* trigonal Si3N4(10-10) on orthorhombic BaI2(100), lattice match 2: ML-r2SCAN+rVV10 with HSE06 band edges valence band offset (Si3N4 relative to BaI2) -0.31 eV
* cubic BaS(100) on kesterite-type Cu2ZnSnS4(100): ML-r2SCAN+rVV10 with HSE06 band edges valence band offset (BaS relative to Cu2ZnSnS4) 0.03 eV
* tetragonal BaHfN2(001) on orthorhombic AlGaN2(100) [wurtzite (11-20)], lattice match 2: ML-r2SCAN+rVV10 with HSE06 band edges valence band offset (BaHfN2 relative to AlGaN2) 0.49 eV
* trigonal Si3N4(10-10) on cubic NbRuSb(110): ML-r2SCAN+rVV10 with HSE06 band edges valence band offset (Si3N4 relative to NbRuSb) -1.71 eV
* P6322 BaAl2O4(0001) on Pnma GdGaO3(100), fit 2: ML-r2SCAN+rVV10 with HSE06 band edges (remark: 4f levels left out) valence band offset (BaAl2O4 relative to GdGaO3) -0.01 eV
* trigonal MgCl2(0001) on cubic RbI(100): ML-r2SCAN+rVV10 with HSE06 band edges valence band offset (MgCl2 relative to RbI) -3.09 eV
* rhombohedral NaInS2(10-11) on orthorhombic Ag2BaSnS4(100): ML-r2SCAN+rVV10 with HSE06 band edges valence band offset (NaInS2 relative to Ag2BaSnS4) -1.43 eV
* cubic LiCl(100) on α-CaF2(110): ML-r2SCAN+rVV10 with HSE06 band edges valence band offset (LiCl relative to CaF2) 2.41 eV
* monoclinic Y2MoO6(010) on tetragonal SrWO4(001): ML-r2SCAN+rVV10 with HSE06 band edges valence band offset (Y2MoO6 relative to SrWO4) 0.88 eV
* Fm-3m SrO(100) on I41/amd LuVO4(110): ML-r2SCAN+rVV10 with HSE06 band edges valence band offset (SrO relative to LuVO4) 2.57 eV
* cubic InP(100) on orthorhombic Ba3P4(110): ML-r2SCAN+rVV10 with HSE06 band edges valence band offset (InP relative to Ba3P4) -0.25 eV
* trigonal CaMg2As2(0001) on cubic BaSnO3(100), lattice match 2: ML-r2SCAN+rVV10 with HSE06 band edges valence band offset (CaMg2As2 relative to BaSnO3) 2.81 eV
* cubic BaTe(100) on rhombohedral MgAl2Se4(0001): ML-r2SCAN+rVV10 with HSE06 band edges valence band offset (BaTe relative to MgAl2Se4) 0.89 eV
* cubic AlAs(110) on cubic La2Hf2O7(110): ML-r2SCAN+rVV10 with HSE06 band edges valence band offset (AlAs relative to La2Hf2O7) 2.81 eV
* post-perovskite CaPtO3(001) on orthorhombic Sr3Sn2O7(100): ML-r2SCAN+rVV10 with HSE06 band edges valence band offset (CaPtO3 relative to Sr3Sn2O7) 0.66 eV
* cubic RbCl(110) on cubic MgF2(110): ML-r2SCAN+rVV10 with HSE06 band edges valence band offset (RbCl relative to MgF2) 2.38 eV
* trigonal Mg4Ta2O9(0001) on tetragonal ThOSe(001): ML-r2SCAN+rVV10 with HSE06 band edges valence band offset (Mg4Ta2O9 relative to ThOSe) -0.15 eV
* rhombohedral TlErS2(0001) on monoclinic Lu2SiO5(10-1): ML-r2SCAN+rVV10 with HSE06 band edges (remark: 4f levels left out) valence band offset (TlErS2 relative to Lu2SiO5) 3.62 eV
* R-3m Ba2NF(10-14) on P4/nmm Ba2OTe(001): ML-r2SCAN+rVV10 with HSE06 band edges valence band offset (Ba2NF relative to Ba2OTe) 0.90 eV
* trigonal ZrS2(0001) on rhombohedral B6As(10-11): ML-r2SCAN+rVV10 with HSE06 band edges valence band offset (ZrS2 relative to B6As) 0.95 eV
* cubic CuI(111)A on cubic KZnF3(100): ML-r2SCAN+rVV10 with HSE06 band edges valence band offset (CuI relative to KZnF3) 3.07 eV
* monoclinic HfO2(11-1) on monoclinic LaTaO4(100): ML-r2SCAN+rVV10 with HSE06 band edges valence band offset (HfO2 relative to LaTaO4) 0.54 eV
* monoclinic ScAl3N4(010) [wurtzite (11-20)] on hexagonal MoTe2(0001): ML-r2SCAN+rVV10 with HSE06 band edges valence band offset (ScAl3N4 relative to MoTe2) -1.06 eV
* orthorhombic In4Se3(010) on cubic CdSe(100): ML-r2SCAN+rVV10 with HSE06 band edges valence band offset (In4Se3 relative to CdSe) 1.01 eV